A fitted model's guesses:

Q: What does ML-r²SCAN+rVV10 give for orthorhombic Nb3B4(001) grown on cubic ScPd3(110) (remark: this method failed a lab check)?
A: The interfacial work of separation is 4.23 J m-2.

Q: What does ML-r²SCAN+rVV10 give for tetragonal PtS(101) grown on cubic In2O3(100) (remark: this method failed a lab check)?
A: The interfacial work of separation is 1.36 J m-2.

Q: What does ML-r²SCAN+rVV10 give for rhombohedral As(0001) grown on cubic YP(100) (remark: this method failed a lab check)?
A: The interfacial work of separation is 0.54 J m-2.

Q: What does ML-r²SCAN+rVV10 give for sulvanite-type Cu3VSe4(110) grown on trigonal TiTe2(0001), lattice match 2 (remark: this method failed a lab check)?
A: The interfacial work of separation is 0.47 J m-2.

Q: What does ML-r²SCAN+rVV10 give for cubic ZnTe(110) grown on cubic SnTe(110) (remark: this method failed a lab check)?
A: The interfacial work of separation is 0.56 J m-2.

Q: What does ML-r²SCAN+rVV10 give for palmierite-type Ba3V2O8(0001) grown on hexagonal V2AlC(0001) (remark: this method failed a lab check)?
A: The interfacial work of separation is 1.39 J m-2.

Q: What does ML-r²SCAN+rVV10 give for tetragonal BaTe3(001) grown on cubic CrN(100) (remark: this method failed a lab check)?
A: The interfacial work of separation is 0.64 J m-2.

Task: estimate the ML-r²SCAN+rVV10 result for orthorhombic Nb5B6(010) grown on monoclinic La2SiO5(10-1) (remark: this method failed a lab check).
Answer: interfacial work of separation 1.65 J m-2

Q: What does ML-r²SCAN+rVV10 give for body-centered cubic V(100) grown on orthorhombic GeS(100) (remark: this method failed a lab check)?
A: The interfacial work of separation is 3.23 J m-2.

Q: What does ML-r²SCAN+rVV10 give for orthorhombic TiGe2(111) grown on B1 ThSe(100) (remark: this method failed a lab check)?
A: The interfacial work of separation is 1.59 J m-2.

Q: What does ML-r²SCAN+rVV10 give for orthorhombic FeAl3Si2(100) grown on body-centered cubic Mo(110) (remark: this method failed a lab check)?
A: The interfacial work of separation is 4.01 J m-2.

Task: estimate the ML-r²SCAN+rVV10 result for hexagonal Yb3Si5(10-10) grown on orthorhombic Ru2Si(001) (remark: this method failed a lab check).
Answer: interfacial work of separation 3.43 J m-2